Properties predicted by machine learning for real and hypothetical materials (not calculations).

When Hg<sub>2</sub>SiS<sub>4</sub> (Pc, monoclinic) is calculated with ML-r2SCAN+rVV10, the predicted band gap E<sub>g</sub> is 1.6 eV.

When a neutral O vacancy in AcVO3 (Imma) (O-rich) is calculated with ML-DFT (r2SCAN), the formation energy is 6.0 eV.